Estimates, from a fitted model

# ML-estimated band-gap energy [eV]; ML-estimated heat of formation [eV atom⁻¹]
Ge₀.₂₅Zr₀.₇₅TiSe₄, 0.44, -1.2
In₂PtI₄, 1.52, -0.54
Ca₂Ag₂HgPdO₅, 1.78, -1.4
Na₂Hf₂HgO₆, 3.67, -2.7
Ca₂CdN₂, 1.47, -0.68
Ta₀.₅Ti₀.₇N₀.₃O₁.₅ [#14], 0.19, -2.7
Na₃NbCuGeO₇, 2.80, -2.1
Ba₀.₂Co₀.₈O, 1.76, -1.6
Ni₂SnHgO₄, 1.90, -1.3
CrSe0.7S0.3Br, 1.27, -0.9
Ba₃MgV₂S₉, 1.19, -1.6
CsLa₀.₀₅Y₀.₉₅CdSe₃ [#63], 2.54, -1.6
CsPbBr₀.₃₅Cl₂.₆₅, 2.85, -1.6
Ho₀.₇₅Er₄.₂₅S₇, 2.35, -2.3
BaMg2P2Se8, 2.40, -1.0
Ni₄.₉Cu₀.₁B₃O₉F, 3.57, -1.9
Mg3Cu2Te4, 2.28, -0.72
KBe2YbO3F2 [R32], 4.31, -3.3
CrBa₁.₃Ca₀.₇O₅, 2.11, -2.7
NdOFeSe₂, 0.79, -1.8
MgGa₂SiO₆, 6.13, -2.7
AgIn₀.₇₄Zn₀.₂₆Se₂, 1.29, -0.46
P₂MoS₇, 1.53, -0.43
K₉Bi₁₃Te₂₄, 0.53, -0.51